Approximate values: calculated results with some random noise added.

The approximate r²SCAN with HSE06 band edges data give the hole barrier for Si(110) contacted by α-FeSi₂, with As segregated at the interface (remark: this method failed its lab check) as about 1.71 eV.
For crystalline Re₃Ti in contact with amorphous ZrO₂, with 4.5 interfacial O atoms per nm² (remark: a learned potential made the glass; doubtful), approximate r²SCAN with HSE06 band edges gives the hole barrier as 4.28 eV.
Property: hole barrier; system: an amorphous TiO₂/SiGe₃ gate stack (remark: a learned potential made the glass; this method failed its lab check); approximate r²SCAN with hybrid band edges value: about 2.78 eV.
Note on Si(001) contacted by Co₂Si, with Ge segregated at the interface (remark: this method failed its lab check): hole barrier with approximate r²SCAN with HSE06 band edges is about 0.67 eV.
